Machine-learning estimates, not calculations

According to ML-r2SCAN+rVV10, orthorhombic IrGe(011)/tetragonal PbClF(001) (remark: this method failed a lab check: work of separation) has an interfacial work of separation of 0.4 J/m^2.

At the ML-r2SCAN+rVV10 level, cubic MgPd(100)/cubic HfB12(111) shows an interfacial work of separation of 3.5 J/m^2.

According to ML-r2SCAN+rVV10, Ce(001) on Nb2C(0001) (anti-CdI2 structure) (remark: this method has passed no lab check, and failed one on pairs that react) has an interfacial work of separation of 3.3 J/m^2.

According to ML-r2SCAN+rVV10, cubic LaZn(110)/polar orthorhombic ZrO2(110) (remark: this method failed a lab check: work of separation) has an interfacial work of separation of 2.7 J/m^2.

At the ML-r2SCAN+rVV10 level, Pt3Sn(111) on HfSi(210) (FeB structure) (remark: this method has passed no lab check, and failed one on pairs that react) shows an interfacial work of separation of 3.5 J/m^2.

According to ML-r2SCAN+rVV10, hexagonal TiB2(0001)/γ-Mg2GeO4(111) (remark: this method failed a lab check: work of separation) has an interfacial work of separation of 5.1 J/m^2.

According to ML-r2SCAN+rVV10, I41md NbAs(001) on Pm-3m Sr3BiN(100) (remark: this method failed a lab check: work of separation) has an interfacial work of separation of 1.7 J/m^2.

At the ML-r2SCAN+rVV10 level, monoclinic CoGe(100)/rhombohedral YOF(01-12) (remark: this method failed a lab check: work of separation) shows an interfacial work of separation of 0.9 J/m^2.

At the ML-r2SCAN+rVV10 level, Be(0001) on Nb2C(01−11) (anti-CdI2 structure) (remark: this method has passed no lab check, and failed one on pairs that react) shows an interfacial work of separation of 3.6 J/m^2.

At the ML-r2SCAN+rVV10 level, rhombohedral Ni3S2(01-12)/orthorhombic HfSi2(021) shows an interfacial work of separation of 2.9 J/m^2.

According to ML-r2SCAN+rVV10, orthorhombic SrHfO3(010)/tetragonal AgAlS2(101) has an interfacial work of separation of 1.5 J/m^2.

At the ML-r2SCAN+rVV10 level, A15 W(110)/rhombohedral B6As(10-11) (remark: this method failed a lab check: work of separation) shows an interfacial work of separation of 3.6 J/m^2.

At the ML-r2SCAN+rVV10 level, P63/mcm Ti5Si3(10-10) on Im-3m Cr(110) shows an interfacial work of separation of 4.2 J/m^2.

At the ML-r2SCAN+rVV10 level, orthorhombic MoO3(100)/orthorhombic SrNb6O16(010) shows an interfacial work of separation of 0.5 J/m^2.

According to ML-r2SCAN+rVV10, MgCu2-type YNi2(111)/rhombohedral CaSnF6(01-12) (remark: this method failed a lab check: work of separation) has an interfacial work of separation of 2.7 J/m^2.

According to ML-r2SCAN+rVV10, orthorhombic Zr3AlN(010)/cubic Ca(111) has an interfacial work of separation of 2 J/m^2.